These notes report only estimates from a machine-learned model of what the named methods would give, not calculations or measurements. Some random noise has been added.

ML-HSE06 binding energy (positive if they attract) (between neutral defects) for Li on Al's site next to interstitial Ag in rhombohedral LaAlO3 (R-3c): 5.1 eV.
Based on ML-HSE06, the overall cluster binding energy (all species neutral, positive when more stable than the fully separated parts) for a vacant site bordered by one B and one S in substitutional positions in diamond-cubic Ge (Fd-3m) is estimated at 2.47 eV.
Property: interface segregation energy (lowest-energy interface site minus semiconductor bulk site); system: substitutional In at the interface of V2H on Si(100) (remark: an idealized interface); ML-r²SCAN value: -1.4 eV.
ML-r²SCAN+rVV10 relaxed separation energy per unit area for an overlayer of Fe(110) on BaO-terminated BaTiO3(001) with Ti at a coverage of 0.60 ML at the buried interface (remark: this method failed a lab check: a work of adhesion's change between two substrates): 1.10 J m⁻².
Modelling a dopant-vacancy complex of composition Bi3NV in diamond-cubic germanium with ML-HSE06, one finds that the total binding energy (neutral cluster relative to all its separate neutral parts, positive if bound) is about 6.1 eV.
If ML-r²SCAN is used for the C-on-Si substitution at the Zr3Cu4Si2/Si(110) interface (remark: an idealized interface), the resulting interfacial dopant segregation energy is -1.31 eV.
Q: What is the ML-HSE06 total cluster binding energy for a dopant-vacancy complex of composition In2NV in Si (remark: all defects neutral)? A: 5.6 eV.
Q: What is the ML-r²SCAN relaxed work of separation (impurity left on the energetically preferred surface) for Cu(111)/VB(101) with 5.9 Cl atoms per square nanometre between film and substrate (remark: not checked against measurements)? A: 0.4 J m⁻².
Estimated interface segregation energy (lowest-energy interface site minus semiconductor bulk site) for SrGe (relaxed from COD 2311053) on Si(110) with substitutional Se on the Si site at the interface (remark: an idealized interface) (ML-r²SCAN): about -3.17 eV.
In this work, the relaxed adhesion energy (work per area to split the interface, minimized over which surface keeps the impurity) for the Ir(111)/OsO2(110) interface after the addition of 6.6e14 atoms/cm² of B (remark: not checked against measurements) at the ML-r²SCAN level is 2.75 J m⁻².
With ML-r²SCAN, the relaxed interfacial work of separation for the Nb(110)/La2O3(0001) boundary decorated with 5.3e14 O atoms per square centimetre (remark: not checked against measurements) is about 1.44 J m⁻².
